Machine-learning estimates, not calculations

C (space group Fd-3m), 0 state of Si on the C site paired with a C vacancy, diamond-cubic / estimated r2SCAN / migration barrier 7.98 eV
SiC (space group F-43m), mobile interstitial Lu in the +3 charge state, 3C / ML-predicted r2SCAN / migration barrier 2.76 eV
CdTe (space group F-43m), diffusing Mn interstitials [+2], zinc-blende / estimated r2SCAN / activation energy for migration 0.5 eV
GeO2, C substituting O and migrating via a O vacancy carrying total charge 0, rutile / ML-r2SCAN / activation energy for migration 2.84 eV
Si2N2O (space group Cmc21), diffusing W interstitials in charge state +1, orthorhombic / ML-predicted r2SCAN / activation energy for migration 0.82 eV
hexagonal La2O3, +3 state of diffusing Cl interstitials / ML-predicted r2SCAN / migration energy 1.7 eV
BeO, P_int carrying total charge +1, wurtzite / estimated HSE06 / migration barrier 1.3 eV
YF3, 0 state of vacancy-mediated S_F (V_F partner), orthorhombic / ML-predicted r2SCAN / kinetic barrier to long-range diffusion 1.2 eV
silicon, Sn_Si-V_Si pair with charge -2 / ML-predicted r2SCAN / energy barrier for diffusion (excluding formation) 1.56 eV
ZnTe, S(Te) diffusing via V(Te) in the -2 charge state, zinc-blende / surrogate r2SCAN / activation energy for migration 2.16 eV
Co (space group P63/mmc), Fe_Co bound to a nearest-neighbour Co vacancy, hcp / ML-predicted r2SCAN / hopping barrier for long-range diffusion 0.75 eV
TiSi2, vacancy-mediated Au_Ti (V_Ti partner), C54 / ML-r2SCAN / migration barrier 4.57 eV
rock-salt ZrN, Ge on the Zr site paired with a Zr vacancy / surrogate r2SCAN / kinetic barrier to long-range diffusion 2.93 eV
GaP (space group F-43m), Mn in interstitial configuration in the +1 charge state, zinc-blende / estimated r2SCAN / migration barrier 0.61 eV
tetragonal ZrO2, interstitial Sc, q = +3 / estimated HSE06 / migration barrier 2.43 eV
bixbyite Y2O3, Cu_i [+2] / ML-r2SCAN / rate-limiting migration barrier 0.87 eV
TiO2 (space group P42/mnm), vacancy-mediated Ca_Ti (V_Ti partner) in charge state -6, rutile / estimated r2SCAN / migration barrier 1.89 eV
In2O3 (space group Ia-3), substitutional Ni on the In sublattice diffusing with a In vacancy carrying total charge +4, bixbyite / ML-estimated r2SCAN / energy barrier for diffusion (excluding formation) 2.87 eV
Ag (space group Fm-3m), Ag-site Cr with an adjacent Ag vacancy, fcc / ML-estimated r2SCAN / activation energy for migration 0.58 eV
Cu2O (space group Pn-3m), interstitial La atom with charge +3, cuprite / ML-estimated r2SCAN / hopping barrier for long-range diffusion 0.84 eV
WS2 (space group P63/mmc), Sb migration by the interstitial mechanism, bulk 2H, charge 0 / ML-estimated r2SCAN / kinetic barrier to long-range diffusion 0.97 eV
NiSi2 (space group Fm-3m), Ge hopping via vacancies, fluorite-type, on Ni's site, paired with a vacancy of Ni / ML-predicted r2SCAN / energy barrier for diffusion (excluding formation) 3.19 eV
HfO2 (space group Pca21), As migration by the interstitial mechanism, polar orthorhombic, charge +1 / estimated r2SCAN / activation energy for migration 1.41 eV
LaAlO3 (space group R-3c), +4 state of Ge on interstitial sites, rhombohedral / estimated r2SCAN / long-range migration barrier 2 eV